At the ML-r²SCAN+rVV10 level, RbKCl2 (P4/nmm) shows an electron mass (in the ab plane) of 0.44 m_e.